Machine-learning estimates for materials that may not exist.

HfN(100) contact to 1L-MoS2 by ML-r2SCAN+rVV10 => Wad (unrelaxed) 1.52 J/m²
Ca5MnPb3 [P6_3/mcm, No. 193] by ML-r2SCAN => predicted E_gap 0.00 eV
C9H8N2S5 [P-1, No. 2] by ML-r2SCAN+rVV10 => conduction-band effective mass 4.5 m₀
interface between Ru2B3 and Si(110), with Be segregation by ML-r2SCAN with HSE06 band edges (remark: this method failed a lab check) => n-type SBH 0.53 eV
amorphous Ni54Nb34Si12 oxide by ML-r2SCAN+rVV10 (remark: a learned potential made the glass) => mass density (ρ) 4.69 g cm⁻³
La8Sc2GaNi2Pd8 [C2/c, No. 15] by ML-r2SCAN => formation energy per atom -0.72 eV/atom
HfRuIr2 [P4/mmm, No. 123], (102) surface plane by ML-r2SCAN => surface formation energy 2.61 J/m²
Cs4Au7Sn2 [R-3m, No. 166], (0001) surface plane by ML-r2SCAN => work function 2.36 eV
InAs0.8125Sb0.1875/In0.375Ga0.625Sb on InAs(110) by ML-HSE06+SOC (remark: this method failed a lab check) => conduction band step from InAs0.8125Sb0.1875 to In0.375Ga0.625Sb 0.79 eV
Sr2YSbO6 [P21/c], N on O's site by ML-HSE06 (remark: further charges may be stable) => E(0/-) - E_VBM 2.48 eV
P6/mmm BaAg5(11-21) deposited on I4/mmm K2MgH4(001) by ML-r2SCAN+rVV10 with HSE06 band edges (remark: this method failed a lab check) => n-type SBH 1.75 eV
SrLaCaTaO6 [R3, No. 146] by ML-HSE06 => predicted E_gap 5.86 eV
P4/nmm ZrSiS(001) deposited on Fm-3m MgS(100) by ML-r2SCAN+rVV10 with HSE06 band edges (remark: this method failed a lab check) => n-type SBH 2.79 eV
Ag3RhHfO5 [C2/m] by ML-GW (G0W0 from r2SCAN) => predicted E_gap 1.93 eV
SrNiV3O2N5 [P1], N on O's site by ML-HSE06 (remark: further charges may be stable) => E(0/-) - E_VBM 0.58 eV
(C,Ga)Ox-inserted amorphous SiO2/HfO2 (inserted cations: 75% C, 25% Ga) by ML-r2SCAN (remark: a learned potential made the glass; this method failed a lab check; the HfO2 is largely crystalline) => ΔVth -0.369 V
BP [Pa-3, No. 205], Ge-on-P substitution, defect formation energy minimized over growth conditions by ML-r2SCAN with HSE06 band edges (remark: further charges may be stable) => E_form (EF at midgap) 1.25 eV
Sc3SnCN [P-3m1, No. 164], (01-11) surface plane by ML-r2SCAN => surface formation energy 1.27 J/m²
MgCu2 on AlGaAs2(110) by ML-r2SCAN => interfacial energy γ 0.59 J/m²
film of Cu3Sn on a-HfSiO4 by ML-r2SCAN (remark: a learned potential made the glass; this method failed a lab check) => effective work function (EWF) 4.49 eV
film of Pt3Zr on a-ZrO2, with 4.5 interfacial O atoms per nm² by ML-r2SCAN (remark: a learned potential made the glass; this method failed a lab check) => effective work function (EWF) 4.87 eV
CaZrF6 [Cmme, No. 67], Zr self-interstitial by ML-r2SCAN with HSE06 band edges (remark: further charges may be stable) => E(+/0) - E_VBM 7.56 eV
Rh solute in Cu at 500 K by ML-r2SCAN => grain-boundary segregation free energy ΔG_seg -0.13 eV
monolayer ZrS3 on PdBi2 by ML-r2SCAN+rVV10 with HSE06 band edges (remark: this method failed a lab check) => n-type SBH 0.06 eV
B [Im-3m], dilute V solute by ML-r2SCAN => heat of solution ΔH_sol from the pure element -1.02 eV
Ca2Au3Ga4Al [P-4m2, No. 115] by ML-r2SCAN => bare plasma frequency ωpl 5.68 eV
Pnma Ni2Si(100) deposited on F-43m AlSb(110) by ML-r2SCAN+rVV10 with HSE06 band edges (remark: this method failed a lab check) => n-type SBH 0.99 eV
Zr3V4Fe2 [P3m1], (10-10) surface by ML-r2SCAN => surface formation energy 2.12 J/m²
SrZn4Ge3 [P4/mmm, No. 123] by ML-r2SCAN => bare plasma frequency ωpl 3.65 eV
Ca2TiO4 [P4122] by ML-r2SCAN => conduction-band effective mass 4.3 m₀
Ag2C6H3O4SBr·H2O [P2_1/c, No. 14] by ML-r2SCAN+rVV10 => conduction-band effective mass 3.8 m₀
Sb [R-3m], dilute Pt solute by ML-r2SCAN+rVV10 => heat of solution ΔH_sol from the pure element 0.11 eV